| crystal | symmetry | functional | remark | result |
|---|---|---|---|---|
| bilayer VNi2Te2 | - | ML-r2SCAN+rVV10 | this method failed a lab check | ideal work of separation 0.38 J m-2 |
| AuNiCl6 | P-1, No. 2 | ML-HSE06 hybrid DFT | - | predicted E_gap 1.3 eV |